Task: estimate the ML-r²SCAN+U and HSE06 result for VMn₂Br₆ [No. 12].
Answer: electronic permittivity 3.67

Q: What does ML-r²SCAN+rVV10 give for AgY₃CaTe₅S [No. 9]?
A: The hole mass is 0.48 m_e.